ML estimates for known or invented materials (not simulated directly)

When MgZrCoRh (No. 216) is calculated with ML-DFT-r2SCAN, the plasma frequency is 3.2 eV.

We ran ML-DFT-r2SCAN on BaCaZn2Si2 (P-3m1) and found that its plasma frequency is 1.7 eV.

When BaMg2Si3 (No. 63) is calculated with ML-DFT-r2SCAN, the plasma frequency is 2.8 eV.

We ran ML-DFT-r2SCAN on Ba3Ni2Zn9 (No. 71) and found that its plasma frequency is 3.4 eV.